Approximate values from a learned model (not first-principles results).

When CaPt8P2 (space group C2/m) is calculated with ML-PBEsol + spin-orbit coupling, the room-temperature resistivity is 39.0 micro-ohm cm.
We ran ML-r2SCAN meta-GGA on Ti3Be2Cr2Si5 (space group I4mm) and found that its room-temperature resistivity is 38.7 micro-ohm cm.